## monoclinic LaAu3S3(010) surface in P2/c
ML-r2SCAN+rVV10 results
ionization potential (IP): 5.8 eV

## hexagonal boron(III) chloride (BCl3) in P6_3/m, (10-10)-oriented surface
ML-r2SCAN+rVV10 results
ionization potential (IP): 8.0 eV

## monoclinic BaZnS2(10-1) surface in C2/c
ML-r2SCAN+rVV10 results
ionization potential (IP): 4.9 eV

## tetragonal Ga4Zr3O12(221) surface in P4/nbm
ML-DFT (r2SCAN) results
ionization potential (IP): 7.0 eV

## monoclinic Ag2MgSiTe3S(010) surface in Pc
ML-DFT (r2SCAN) results
ionization potential (IP): 5.5 eV

## rhombohedral GeSi(01-18) surface in R-3m
ML-DFT (r2SCAN) results
ionization potential (IP): 4.9 eV

## orthorhombic YAlN2(310) surface in Pna2_1
ML-DFT (r2SCAN) results
ionization potential (IP): 3.4 eV

## cubic GdMn3NbO8(110) surface in P4_332
ML-DFT (r2SCAN) results
ionization potential (IP): 4.9 eV

## rhombohedral Y3GaO6(2-1-13) surface in R-3
ML-DFT (r2SCAN) results
ionization potential (IP): 5.1 eV

## HgAlI4 in P-1, (001) surface
ML-r2SCAN+rVV10 results
ionization potential (IP): 6.5 eV

## orthorhombic BaSnO2(001) surface in Pmmn
ML-DFT (r2SCAN) results
ionization potential (IP): 4.8 eV

## monoclinic Mg3Mo7O24(001) surface in P2_1
ML-r2SCAN+U results
ionization potential (IP): 8.6 eV

## Rb6GaAg3P2Se4S6 in Cc, (110) surface
ML-r2SCAN+rVV10 results
ionization potential (IP): 4.1 eV

## monoclinic Ca(BF4)F(10-2) surface in P2_1
ML-DFT (r2SCAN) results
ionization potential (IP): 9.4 eV

## orthorhombic SrCaTeSe(110) surface in Pnma
ML-r2SCAN+rVV10 results
ionization potential (IP): 4.8 eV

## Sr5Sb2O2 in Ima2, (100) surface
ML-r2SCAN+rVV10 results
ionization potential (IP): 2.3 eV